Estimated by a model fitted to DFT

Q: What does ML-estimated r2SCAN+rVV10 give for cubic C(110) on Mg₂Si(110)?
A: The work of separation is 2.81 J/m².

Task: estimate the ML-estimated r2SCAN+rVV10 result for I4/mmm SrGa4(101) on I41/amd MoB(001).
Answer: work of separation 2.7 J/m²

Task: estimate the ML-estimated r2SCAN+rVV10 result for CoB(001) on SrTiO₃(110) (remark: this method failed a lab check: work of separation).
Answer: work of separation 1.6 J/m²

Q: What does ML-estimated r2SCAN+rVV10 give for TaSe₃(102̄) on MnPd(110)?
A: The work of separation is 1.39 J/m².

Task: estimate the ML-estimated r2SCAN+rVV10 result for Ra(110) on PbTe(110) (remark: this method failed a lab check: work of separation).
Answer: work of separation 0.81 J/m²

Q: What does ML-estimated r2SCAN+rVV10 give for Ir₄Si₅(100) on RbErS₂(0001) (remark: this method failed a lab check: work of separation)?
A: The work of separation is 0.37 J/m².

Q: What does ML-estimated r2SCAN+rVV10 give for Fm-3m VN(100) on Fm-3m BaSe(100) (remark: this method failed a lab check: work of separation)?
A: The work of separation is 0.66 J/m².

Task: estimate the ML-estimated r2SCAN+rVV10 result for Ag(001) deposited on YAlO₃(010) (remark: this method failed a lab check: a work of adhesion's change between two substrates).
Answer: work of separation 1.41 J/m²

Q: What does ML-estimated r2SCAN+rVV10 give for Fd-3m YIr2(110) on Pm-3m CoGa(110)?
A: The work of separation is 3.56 J/m².

Q: What does ML-estimated r2SCAN+rVV10 give for Nb₃Si₂(111) on monoclinic MoO₂(010)?
A: The work of separation is 2.65 J/m².

Task: estimate the ML-estimated r2SCAN+rVV10 result for Ca(001) on B-ended TiB2(0001) (aluminium diboride structure) (remark: this method has passed no lab check, and failed one on pairs that react).
Answer: work of separation 3.4 J/m²

Q: What does ML-estimated r2SCAN+rVV10 give for Pm-3m TiTc(111) on P-31c Ti6O(0001)?
A: The work of separation is 5.12 J/m².

Task: estimate the ML-estimated r2SCAN+rVV10 result for TiGe₂(010) on FeGa₃(001) (remark: this method failed a lab check: work of separation).
Answer: work of separation 2.29 J/m²

Q: What does ML-estimated r2SCAN+rVV10 give for Fm-3m Ir2P(110) on P4/mmm FePt(001)?
A: The work of separation is 4.82 J/m².

Q: What does ML-estimated r2SCAN+rVV10 give for P63/mmc NiSb(10-10) on Pnma BaCu2S2(100) (remark: this method failed a lab check: work of separation)?
A: The work of separation is 1.41 J/m².

Task: estimate the ML-estimated r2SCAN+rVV10 result for Sn(100) deposited on Ta₃N₅(110) (remark: this method failed its lab check).
Answer: work of separation 0.91 J/m²

Q: What does ML-estimated r2SCAN+rVV10 give for I-42d ZnSiAs2(100) on I-42m Cu2CdSnS4(001)?
A: The work of separation is 0.4 J/m².

Q: What does ML-estimated r2SCAN+rVV10 give for I41/amd Mo2N(001) on P63/mmc Ru(0001)?
A: The work of separation is 4.2 J/m².

Task: estimate the ML-estimated r2SCAN+rVV10 result for YIr₂(110) on ThN(100).
Answer: work of separation 3.49 J/m²

Q: What does ML-estimated r2SCAN+rVV10 give for Ta₂O₅(100) on RbTmS₂(101̄4)?
A: The work of separation is 0.7 J/m².

Task: estimate the ML-estimated r2SCAN+rVV10 result for Ba₂CaWO₆(110) on LiF(100).
Answer: work of separation 0.62 J/m²

Q: What does ML-estimated r2SCAN+rVV10 give for Ag(110) on TmTl(100)?
A: The work of separation is 2.42 J/m².

Q: What does ML-estimated r2SCAN+rVV10 give for AuSn(101̄0) on HfTe₃(001)?
A: The work of separation is 0.59 J/m².

Q: What does ML-estimated r2SCAN+rVV10 give for WB(112) on YGe₃(010)?
A: The work of separation is 2.92 J/m².

Q: What does ML-estimated r2SCAN+rVV10 give for C2/m CoGe(001) on Pm-3m CsPbCl3(100) (remark: this method failed a lab check: work of separation)?
A: The work of separation is 1.33 J/m².

Q: What does ML-estimated r2SCAN+rVV10 give for P-6m2 TaN(11-20) on R-3m CdCl2(0001) (remark: this method failed a lab check: work of separation)?
A: The work of separation is 0.85 J/m².

Task: estimate the ML-estimated r2SCAN+rVV10 result for Mo₃Ge(110) on Mo₅Ge₃(110).
Answer: work of separation 4.95 J/m²

Task: estimate the ML-estimated r2SCAN+rVV10 result for Pm-3m YZn(110) on P6/mmm AlB2(0001).
Answer: work of separation 3.24 J/m²

Q: What does ML-estimated r2SCAN+rVV10 give for Fm-3m TiN(100) on P4/mmm TiAl(001)?
A: The work of separation is 2.87 J/m².

Task: estimate the ML-estimated r2SCAN+rVV10 result for Pd₃Sn(110) on TiO(201).
Answer: work of separation 2.96 J/m²

Q: What does ML-estimated r2SCAN+rVV10 give for GdGaO₃(100) on Si₃Ge(112) [diamond structure (110)]?
A: The work of separation is 2 J/m².

Task: estimate the ML-estimated r2SCAN+rVV10 result for NbO(110) on TaO₂(100).
Answer: work of separation 1.4 J/m²